| compound | symmetry | system | theory | remark | result |
|---|---|---|---|---|---|
| ordered Mg$_{0.4}$Zn$_{0.6}$TiO$_{3}$ | No. 9 | - | ML-r2SCAN+U | - | total (electronic + ionic) dielectric constant 29.2 |
| Be$_{6}$Cr$_{3}$MoW$_{2}$N$_{12}$ | No. 185 | - | ML-DFT (r2SCAN) | - | estimated band-gap energy 0.75 eV |
| Na2NiSi3O8 | P21 | - | ML-hybrid DFT (HSE06) | without LO-TO splitting | highest optical phonon frequency at Γ 1140 cm⁻¹ |
| Hf2AlSi3 | Amm2 | - | ML-DFT (r2SCAN) | - | Drude plasma frequency 3.84 eV |
| film of HfMo$_{2}$(100) (Fd$\bar{3}$m) on MgF$_{2}$(101) (P4$_{2}$/mnm) | - | - | ML-r2SCAN+rVV10 with HSE06 band edges | this method failed a lab check | n-type Schottky barrier 2.48 eV |
| Ag3AuSe2 | I4132 | Se on Au's site | ML-r2SCAN with HSE06 band edges | further charges may be stable | trap level E$_{t}$ − E$_{v}$ (0/-) 0.68 eV |
| Ca$_{7}$Si$_{3}$CO$_{15}$ | No. 160 | - | ML-DD-RSH-CAM with spin-orbit coupling | - | estimated band-gap energy 8.19 eV |
| Pnna GeAsSe(001) on I4/m Ga2Te5(101), fit 2 | - | - | ML-r2SCAN+rVV10 with HSE06 band edges | - | valence band discontinuity ΔE$_{v}$ (positive if higher in the film) -0.74 eV |
| AlV3O9 | C2/c | Ge on V's site | ML-hybrid DFT (HSE06) | further charges may be stable | trap level E$_{t}$ − E$_{v}$ (0/-) 1.33 eV |
| Y$_{2}$Ni$_{2}$Cu$_{3}$ | No. 12 | - | ML-hybrid DFT (HSE06) | - | estimated band-gap energy 0.00 eV |
| MnPS$_{4}$ homobilayer | - | - | ML-r2SCAN+rVV10 | this method failed a lab check | work of separation W$_{sep}$ 0.256 J m-2 |
| SiC$_{2}$N$_{4}$(110) (Pn$\bar{3}$m) covered by Sb$_{2}$Te$_{3}$(0001) (R$\bar{3}$m) | - | - | ML-r2SCAN+rVV10 | this method failed a lab check | W$_{sep}$ 0.13 J m-2 |
| Tl$_{3}$W deposited on amorphous HfO$_{2}$ | - | - | ML-DFT (r2SCAN) | a learned potential made the glass | unrelaxed work of separation 0.44 J m-2 |
| non-crystalline Ge–As–Se (30 at.% Ge, 61 at.% As and 9 at.% Se) | - | - | an ML model of a learned potential | - | specific mass 4.75 g/cm^3 |
| Ba$_{2}$Fe$_{2}$O$_{5}$ | No. 62 | one barium and one iron atom with their lattice sites swapped, charge: 0 | ML-r2SCAN+U | - | antisite pair formation energy (nearby sites) 3.62 eV |
| Sr8EuGaTe9O29 | R-3m | - | ML-DFT (r2SCAN) | - | ε$_{inf}$ 4.08 |